# Neural-network predictions for known or invented materials

With ML-HSE06, we obtain for Pb<sub>8</sub>Zr<sub>7</sub>NbO<sub>24</sub> (I4/mmm, no. 139) an electronic contribution to the dielectric constant of 5.5.

Calculations on TaAsS4 (P2/m) with ML-HSE06 yield an electronic contribution to the dielectric constant of 13.

Calculations on Ca<sub>3</sub>Cr<sub>4</sub>Pb<sub>3</sub>Se<sub>3</sub>O<sub>22</sub> (Cc, no. 9) with ML-r²SCAN yield an electronic contribution to the dielectric constant of 4.3.

With ML-r²SCAN, we obtain for Sr<sub>3</sub>In<sub>3</sub>Ge<sub>2</sub>NbO<sub>14</sub> (P321, no. 150) an electronic contribution to the dielectric constant of 3.6.

Calculations on Li3AsO4 (P63) with ML-r²SCAN yield a r2SCAN high-frequency relative permittivity of 2.7.

With ML-HSE06, we obtain for Ba<sub>3</sub>Fe<sub>2</sub>O<sub>6</sub> (I4/mmm, no. 139) an electronic contribution to the dielectric constant of 4.4.

Calculations on TaFeAs (F-43m, no. 216) with ML-r²SCAN yield an electronic contribution to the dielectric constant of 20.

Calculations on HgY<sub>2</sub>S<sub>4</sub> (I-4, no. 82) with ML-r²SCAN yield a r2SCAN high-frequency relative permittivity of 7.2.

With ML-r²SCAN and r²SCAN+rVV10, we obtain for Na<sub>4</sub>Cu<sub>2</sub>S<sub>3</sub> (I4<sub>1</sub>/a, no. 88) an electronic contribution to the dielectric constant of 4.0.

Calculations on YMgO(PO<sub>4</sub>) (P-1, no. 2) with ML-r²SCAN yield an electronic contribution to the dielectric constant of 3.0.

With ML-HSE06, we obtain for Ba2Cr2Ti4O13 (C2/m) an electronic contribution to the dielectric constant of 4.5.

Calculations on HoAl<sub>3</sub>(GaO<sub>3</sub>)<sub>4</sub> (R32, no. 155) with ML-r²SCAN yield an electronic contribution to the dielectric constant of 3.6.